# Learned estimates of DFT results for known or invented materials

We ran ML-r2SCAN+rVV10 on amorphous GeTeS (atomic ratio Ge:Te:S = 51:43:6) (remark: a learned potential made the glass) and found that its energy of formation ΔEf is 0.05 eV atom⁻¹.
When polar orthorhombic hafnia-type ZrO₂(100) with an Y(0001) overlayer is calculated with ML-r2SCAN+rVV10 (remark: this method failed a lab check), the work of separation is 2.47 J/m^2.
We ran ML-r2SCAN+rVV10 on the orthorhombic AlGaN₂(100) [wurtzite (11-20)]/orthorhombic MgSiN₂(010) interface (remark: this method failed a lab check) and found that its work of separation is 4.91 J/m^2.
We ran ML-r2SCAN on Hf/Mo site exchange in MoHf₃N₆ [P6̄2m, No. 189] (charge: 0) and found that its formation energy of a close antisite pair is 1.84 eV.
We ran ML-r2SCAN+rVV10 on amorphous Cu67Sc33 oxide (remark: a learned potential made the glass) and found that its E is 94 GPa.
When CdAlMg₃RbSb₄ [P3, No. 143] is calculated with ML-r2SCAN, the electron effective mass m* is 0.30 m_0.
When a MnRaO₃(110) slab [Pm3̄m, No. 221] (from the bulk band edges) is calculated with ML-r2SCAN+U, the ionisation energy is 5.82 eV.
We ran ML-r2SCAN on a CdTlKGeTe₄(010) slab [I222, No. 23] and found that its ionisation energy is 5.07 eV.
We ran an ML model of a learned potential on amorphous Si58Sr23La19 oxide and found that its specific mass is 3.70 g/cc.
When a neutral vacancy on the N sublattice (VN) in C₁₂H₂₃NO₆ [P1, No. 1] (N-rich) is calculated with ML-r2SCAN, the E_form is 2.72 eV.
When a-B₂Sr₂O₅ on top of 1L-MoSe₂ is calculated with ML-r2SCAN with hybrid band edges (remark: a learned potential made the glass; this method failed a lab check), the conduction-band offset ΔEc (barrier for electrons) is 3.25 eV.
When Ni(111) on OsB2(110) (ruthenium diboride structure) is calculated with ML-r2SCAN+rVV10 (remark: this method failed a lab check), the work of separation is 4.34 J/m^2.